Surrogate-model predictions for possibly hypothetical materials:

| Compound | Space group | System | Theory | Remark | Transition level ε(-/0) measured from the VBM [eV] |
|---|---|---|---|---|---|
| cubic Cd8Se7S | F-43m | S antisite on the Cd site | ML-r2SCAN with HSE06 band edges | further charges may be stable | 1.4 |
| ZnSiP2 | I-42d | N on Si's site | ML-HSE | further charges may be stable | 1.4 |
| orthorhombic RbCdCl3 | Pnma | substitutional In impurity at the Cd site | ML-r2SCAN+rVV10 with HSE06 band edges | further charges may be stable | 3.9 |
| cubic Cu3NbS4 | P-43m | Nb vacancy | ML-HSE | further charges may be stable | 1.1 |